Surrogate-model predictions

{"compound": "orthorhombic Ge2ON2(110) with an orthorhombic MgGeN2(010) overlayer", "method": "estimated r2SCAN+rVV10", "work of separation (WoS) [J/m^2]": 3.56}
{"compound": "La(111) deposited on ReB2(11−20)", "method": "estimated r2SCAN+rVV10", "remark": "this method has passed no lab check, and failed one on pairs that react", "interfacial cleavage energy [J/m^2]": 3.58}
{"compound": "tetragonal Rb2CaH4(001) with a cubic BaSe(100) overlayer", "method": "estimated r2SCAN+rVV10", "work of separation (WoS) [J/m^2]": 0.52}
{"compound": "P-3m1 TiSe2(0001) on C2221 Y3TaO7(110)", "method": "estimated r2SCAN+rVV10", "remark": "this method failed a lab check: work of separation", "work of separation (WoS) [J/m^2]": 0.58}
{"compound": "monoclinic TaSe3(10-1) with a MoSi2-type TaNi2(001) overlayer", "method": "estimated r2SCAN+rVV10", "work of separation (WoS) [J/m^2]": 1.73}
{"compound": "tetragonal Sr2TiO4(001) with a cubic CoAl(110) overlayer", "method": "estimated r2SCAN+rVV10", "remark": "this method failed a lab check: work of separation", "work of separation (WoS) [J/m^2]": 0.9}
{"compound": "P63/mmc Ho(10-11) on Pm-3m TmTl(110)", "method": "estimated r2SCAN+rVV10", "work of separation (WoS) [J/m^2]": 2.09}
{"compound": "cubic TiC(100) with a cubic VH2(110) overlayer", "method": "estimated r2SCAN+rVV10", "work of separation (WoS) [J/m^2]": 2.47}
{"compound": "orthorhombic Pd3Te2(010) with an orthorhombic Ru2Si(100) overlayer", "method": "estimated r2SCAN+rVV10", "work of separation (WoS) [J/m^2]": 3.39}
{"compound": "orthorhombic PdGe(011) with a cubic Fe4N(100) overlayer", "method": "estimated r2SCAN+rVV10", "work of separation (WoS) [J/m^2]": 3.21}
{"compound": "rhombohedral Ba3Nb2O8(0001) with a hexagonal Nb2GaC(0001) overlayer", "method": "estimated r2SCAN+rVV10", "remark": "this method failed a lab check: work of separation", "work of separation (WoS) [J/m^2]": 1.42}
{"compound": "trigonal MgI2(0001) with a L12 CuAu3(111) overlayer", "method": "estimated r2SCAN+rVV10", "remark": "this method failed a lab check: work of separation", "work of separation (WoS) [J/m^2]": 0.36}
{"compound": "tetragonal Hf3Ge2(110) with a fcc Cu(100) overlayer", "method": "estimated r2SCAN+rVV10", "work of separation (WoS) [J/m^2]": 3.59}
{"compound": "tetragonal CuInS2(101) with a tetragonal Sn(101) overlayer", "method": "estimated r2SCAN+rVV10", "remark": "this method failed a lab check: work of separation", "work of separation (WoS) [J/m^2]": 0.77}
{"compound": "orthorhombic ScAlO3(100) with a rhombohedral AlF3(10-14) overlayer", "method": "estimated r2SCAN+rVV10", "work of separation (WoS) [J/m^2]": 2.67}
{"compound": "cubic MgPd(110) with a TiSi2(111) [Fddd] overlayer", "method": "estimated r2SCAN+rVV10", "work of separation (WoS) [J/m^2]": 2.38}
{"compound": "hexagonal Pt2B(0001) with a CsCl-type SmRh(111) overlayer", "method": "estimated r2SCAN+rVV10", "work of separation (WoS) [J/m^2]": 3.58}
{"compound": "bcc Mo(110) with a tetragonal Nb3B2(110) overlayer", "method": "estimated r2SCAN+rVV10", "work of separation (WoS) [J/m^2]": 6.63}
{"compound": "rhombohedral InSe(0001) with an orthorhombic Cu3Sn(100) overlayer", "method": "estimated r2SCAN+rVV10", "remark": "this method failed a lab check: work of separation", "work of separation (WoS) [J/m^2]": 0.29}
{"compound": "monoclinic TaAs2(20-1) with a tetragonal NbTe4(100) overlayer", "method": "estimated r2SCAN+rVV10", "work of separation (WoS) [J/m^2]": 0.65}
{"compound": "hexagonal MoSe2(0001) with a C40 TaGe2(0001) overlayer", "method": "estimated r2SCAN+rVV10", "remark": "this method failed a lab check: work of separation", "work of separation (WoS) [J/m^2]": 0.68}
{"compound": "P63/mmc Mg(10-11) on P-3m1 La2O2Se(01-11)", "method": "estimated r2SCAN+rVV10", "remark": "this method failed a lab check: work of separation", "work of separation (WoS) [J/m^2]": 0.7}
{"compound": "C2/m NbAs2(001) on Fm-3m Rh2P(111)", "method": "estimated r2SCAN+rVV10", "work of separation (WoS) [J/m^2]": 2.92}
{"compound": "AgMg(110) deposited on TiSi-terminated Ti5Si3(0001)", "method": "estimated r2SCAN+rVV10", "remark": "this method has passed no lab check, and failed one on pairs that react", "interfacial cleavage energy [J/m^2]": 2.15}